Surrogate-model predictions

Pm-3m NbRh3(110) on F-43m Li2AgSb(110) by ML-predicted r²SCAN+rVV10 (remark: this method failed a lab check: work of separation) => work of separation (WoS) 2.73 J/m^2
film of Ir(111) [Fm-3m] on Ta2C(10-10) [P-3m1] by ML-predicted r²SCAN+rVV10 => work of separation (WoS) 6.44 J/m^2
film of C(110) [Fd-3m] on Cs2TeCl6(111) [Fm-3m] by ML-predicted r²SCAN+rVV10 => work of separation (WoS) 0.26 J/m^2
film of LaAlO3(01-12) [R-3c] on BiOF(001) [P4/nmm] by ML-predicted r²SCAN+rVV10 => work of separation (WoS) 0.81 J/m^2
film of LaPt2(111) [Fd-3m] on MgSiN2(010) [Pna2_1] by ML-predicted r²SCAN+rVV10 (remark: this method failed a lab check: work of separation) => work of separation (WoS) 2.04 J/m^2
film of Ga(100) [Cmce] on VB(010) [Cmcm] by ML-predicted r²SCAN+rVV10 => work of separation (WoS) 3.84 J/m^2
film of Fe3Al(111) [Fm-3m] on InP(111)A [F-43m] by ML-predicted r²SCAN+rVV10 (remark: this method failed a lab check: work of separation) => work of separation (WoS) 2.22 J/m^2
film of Ti2C(100) [Fd-3m] on YNiSb(100) [F-43m] by ML-predicted r²SCAN+rVV10 (remark: this method failed a lab check: work of separation) => work of separation (WoS) 2.4 J/m^2